Estimates, from a fitted model

Columns: ML-estimated forbidden gap [electronvolts]; ML-estimated elastic modulus [GPa]; ML-estimated optical dielectric constant; ML-estimated static relative permittivity
Ba$_{0.02}$Sn$_{0.98}$O$_{2}$ is 3.8 253 3.9 12
FeIn$_{2}$S$_{3.69}$Se$_{0.31}$ (Fd$\bar{3}$m) is 1.4 66 7.1 14
Pr3WO6Br3 is 3.3 107 4.5 18
TiGeSe3 is 0.66 48.7 13 28
K$_{2}$Se$_{0.92}$Te$_{0.08}$ is 1.9 21.9 3.1 5.8
Ba2CuO2Br2 is 2.0 62 4.4 9
Ba6Ga2GeSe11 is 2.1 48.6 5.6 12
NaO$_{2}$Sm is 5.4 130 3.5 15
ZrS$_{1.3}$Se$_{0.7}$ is 1.5 61 9 33
Ce$_{2}$CsSe$_{5}$Tl$_{3}$ (Cmcm) is 1.6 38.6 6.3 18
SrK4(ScS3)2 is 2.8 47.6 4.2 11
Cs1.9Rb0.1AgBiBr6 is 2.1 22.9 4.8 13
AsO$_{8}$VY$_{2}$ is 4.0 151 3.7 10
CuGa$_{0.35}$Cr$_{0.65}$O$_{2}$ is 2.9 155 5.7 10
Hg$_{0.933}$Ba$_{1.55}$Ca$_{0.45}$CuO$_{4.16}$ is 1.6 85 5.4 15
BiDyOSe$_{2}$ is 0.75 77 16 69
Bi$_{2}$Te$_{4}$Zn is 0.37 44.9 22 71
Li$_{2}$O$_{2}$Pb is 3.0 67 4.6 19
Ba(NH$_{2}$)$_{2}$ (barium amide) is 3.7 34.7 2.9 9
Si$_{0.995}$In$_{0.005}$S$_{2}$ is 3.5 26.1 4.3 5.5
CuGa$_{0.2}$In$_{0.8}$Se$_{2}$ is 1.1 62 8 12
Al2GdO4Br is 5.7 142 3.5 10
Ba$_{2}$S$_{11}$Te$_{2}$V$_{2}$ is 1.6 34.2 6.2 12
Nd$_{1.2}$Sr$_{0.8}$NiO$_{4}$ is 1.3 166 5.3 20